Q: What does ML-r²SCAN+rVV10 give for C7H4ClFRh in P2_1/c, #14?
A: The hole effective mass is 8 m_0.

Task: estimate the ML-DFT-r2SCAN result for MgCd2As2 in I4_1/acd, #142.
Answer: hole effective mass 0.6 m_0

Task: estimate the ML-DFT-r2SCAN result for LiCdAsO4 in P1, #1.
Answer: hole effective mass 4 m_0

Q: What does ML-DFT-r2SCAN give for FrLiPaPbF11 in P21?
A: The hole effective mass is 19 m_0.